Note: every value here is a machine-learned estimate of the named method's result; none was calculated or measured. Some random noise has been added.

Method: ML-estimated DFT-HSE06; property: association energy (neutral defects, positive if bound); structure: the C–In complex (C_Si–In_Si) in Si; value: 0.9 eV.
Modelling a vacancy of Ge next to Co on Ge's site in zinc-blende SiGe (F-43m, an ordered alloy) with ML-estimated DFT-HSE06, one finds that the binding energy of the complex (neutral defects, positive means attraction) is 0.4 eV.
Based on ML-estimated DFT-r2SCAN, the relaxed adhesion energy (work per area to split the interface, minimized over which surface keeps the impurity) for a layer of Al(111) on a substrate of Nb-terminated NbB₂(0001) with 1.0e15 atoms/cm² of O sandwiched between them (remark: not checked against measurements) is estimated at about 1.93 J/m^2.
The predicted complex binding energy (neutral defects, isolated defects minus complex) for a defect pair of Sn on the Ge site and interstitial Fe in zinc-blende SiGe (No. 216, atomically ordered alloy), using ML-estimated DFT-HSE06, is about 0.5 eV.
Based on ML-estimated DFT-HSE06, the pair binding energy (energy of the isolated neutral defects minus that of the neutral pair) for a defect pair in 1L MoSe₂ with Cl at a site normally held by Se next to a single Te atom replacing Se is estimated at 0.7 eV.
Within the ML-estimated DFT-r2SCAN approximation, the film-substrate work of separation (including relaxation, with the impurity remaining on the surface where it is more stable) for Ni(111) bonded to ZrN(110) with 11.3 Zr atoms per square nanometre in between (remark: not checked against measurements) takes the value 3.99 J/m^2.
For the Ga(010)/W₂C(111) boundary decorated with F impurities at 7.5e14 cm⁻² (remark: this method has passed no lab check, and failed one on pairs that react), the relaxed separation work expected from ML-estimated r2SCAN+rVV10 is about 1.1 J/m^2.
If ML-estimated DFT-HSE06 is used for a vacancy with two Ga and two C on neighbouring lattice sites in diamond cubic Si (Fd-3m) (remark: all defects neutral), the resulting overall binding energy is 3.4 eV.
With the ML-estimated DFT-r2SCAN functional, the segregation energy (negative when the best interface site is more stable than a site inside the semiconductor) for the Cu_i defect at the RhSi/Si(100) interface (remark: an idealized interface) works out to about -2.23 eV.
Question: For the Hf interstitial trapped by a cluster of four Be substituted next to a vacancy in diamond-cubic Ge (Fd-3m), what is the capture energy (drop in energy on adding one neutral interstitial to the neutral cluster) in ML-estimated DFT-HSE06? Answer: about 1.4 eV.
ML-estimated DFT-HSE06 predicts the E_bind (neutral pair from neutral constituents, energy cost of separating the pair) for an As-for-O substitution adjacent to a B-for-Zn substitution in wurtzite ZnO to be about 1.7 eV.
The E_bind (positive if bound) for neutral defects that ML-estimated DFT-HSE06 assigns to a complex of the Ta interstitial and the Pd interstitial in bixbyite indium sesquioxide is 1.8 eV.
This section concerns Au substituting for Ge neighboring a missing Ge atom in α-quartz germanium dioxide (P3_121), whose pairing energy (positive if bound) for neutral defects in ML-estimated DFT-HSE06 is 3.37 eV.
In the ML-estimated DFT-HSE06 description of H on Si's site next to interstitial Zr in zinc-blende SiGe (F-43m, an ordered alloy), the E_bind for neutral defects (positive means attraction) is 2.8 eV.
Here the binding energy (neutral defects, isolated defects minus complex) for the Hf interstitial paired with the Na interstitial in bixbyite In₂O₃ (Ia3̄, #206) is given by ML-estimated DFT-HSE06 as -0.72 eV.
Modelling Se occupying one Si site in the interfacial region of NiGa (CsCl type)/SiGe(100) (remark: an idealized interface) with ML-estimated DFT-r2SCAN, one finds that the best-site segregation energy (interface minus semiconductor interior) is about -1.4 eV.
